Estimates, from a fitted model

For each compound: ML-estimated modulus of rigidity [GPa]; ML-estimated thermal conductivity [W/(m K)]; ML-estimated average volume per atom [Å³]
Cu2Ga0.2Ge0.8Se3 (Imm2, #44): 23 1.66 21.6
Mg2RuO4: 59 6.0 10.72
Sb0.01P0.99: 21 18.5 19.92
Y0.9Gd0.1Cl3 (C2/m, #12): 10 1.38 29.9
P1.12Rh2.88 (R-3m): 80 19.8 13.47
Mg1.4Cd0.6Si0.49Sn0.5Bi0.01: 34 2.36 23.5
Fe2AlGe: 110 24.4 12.23
Hf3Si0.3Ge0.7C2: 120 23.4 14.43
MnFe2: 80 18.4 12.10
Nb2ScRu (P63/mmc, #194): 52 38.7 17.57
NiMn2 (P63/mmc, #194): 70 24.1 12.62
HgAs2: 17 2.20 24.6
ZnCrNi: 65 22.3 12.55
CrPd3 (I4/mmm): 64 27.3 14.49
SrH3CO4: 18 1.54 10.52
TiC0.9506Ge0.0194: 190 39.6 10.68